Estimates, from a fitted model

Columns: ML-estimated lattice constant c [nm]; ML-estimated thermal conductivity [W/(m K)]
tetragonal Tb2Ba3O5Br2 (#139): 2.33, 1.64
tetragonal Co2Er5P (#140): 0.85, 1.58
hexagonal Ca3P12Co4 (#194): 0.78, 7.9
tetragonal ZnCeSeF (#129): 1.03, 2.19
tetragonal YKAs2O7 (#123): 1.15, 2.23
tetragonal Au5Pd2Gd (#139): 0.81, 42.6
F6RhSc (R-3): 1.44, 2.95
tetragonal CuBa2 (#140): 1.10, 7.8